## Li<sub>2</sub>CdSiAsTe<sub>3</sub> (space group Cm)
ML-r²SCAN shifted to the HSE06 gap results
direct absorption onset at α = 1 μm⁻¹: 1.48 eV